# Surrogate-model predictions for materials that may not exist

crystal	functional	free energy of grain boundary segregation [eV]
C impurity in Ru at T = 650 K	ML-DFT (r2SCAN)	-1.07